PtGe2/diamond(001) by ML-r²SCAN -> specific interfacial energy 4.11 J/m²
P-3m1 Ta2C(0001) on F-43m CdSe(110) by ML-r²SCAN+rVV10 (remark: this method failed a lab check) -> ideal work of separation (W_sep) 2.42 J/m²